# A fitted model's guesses (not calculations)

Task: estimate the ML-r2SCAN with hybrid band edges result for the InAlAs2/a-Ta0.6Pr0.4O2.1 interface (remark: a learned potential made the glass; this method failed a lab check; 4f levels left out).
Answer: electron barrier height 1.45 eV

Q: What does ML-r2SCAN give for MnCuAl2 in #182?
A: The formation energy from the elements is -0.23 eV/atom.

Task: estimate the ML-r2SCAN result for the (10-10) surface of Cu3TaO4 in P-62m (from the bulk band edges).
Answer: E_vac − E_VBM 5.06 eV

Q: What does ML-HSE06 + SOC give for a HgxMg1−xS (x = 0.125)/AlxGa1−xAs (x = 0.3125) heterostructure on Si0.59Ge0.41(001) (remark: this method failed a lab check)?
A: The valence band step from the second layer to the first layer is -1.96 eV.

Q: What does ML-r2SCAN+rVV10 with HSE06 band edges give for the Os (0001)/fluorite-type CeO2 (110) interface?
A: The barrier height ΦBn is 0.83 eV.

Task: estimate the ML-r2SCAN+rVV10 with HSE06 band edges result for tetragonal MoO2 (100)/hexagonal GaN (0001)A (remark: this method failed a lab check).
Answer: barrier height ΦBn 0.97 eV

Task: estimate the ML-r2SCAN result for Y2Pt2S7 in #227 (at 300 K).
Answer: lattice thermal conductivity κl in the absence of isotopic disorder 9.6 W m⁻¹ K⁻¹

Q: What does an ML model of the study of a defect (r2SCAN, against HSE06's band edges) give for interstitial H (H_i) in Ge3Si in #115 (remark: further charges may be stable)?
A: The ΔEf of the defect at midgap under optimal growth conditions for its formation is 2.12 eV.

Task: estimate the ML-r2SCAN result for HgAlCoS4 in #156.
Answer: predicted electronic band gap 0.93 eV

Task: estimate the ML-r2SCAN with HSE06 band edges result for Zr3In on a ZnS (001) substrate (remark: this method failed a lab check).
Answer: barrier height ΦBn 0.92 eV

Task: estimate the ML-r2SCAN result for amorphous AgAsTeS (atomic ratio Ag:As:Te:S = 6:24:20:50) (remark: a learned potential made the glass).
Answer: static relative permittivity εr 15.9

Task: estimate the ML-r2SCAN+rVV10 result for the V (110)/lithium niobate-type LiNbO3 (11−20) interface (remark: this method failed a lab check).
Answer: W_sep 3.03 J m⁻²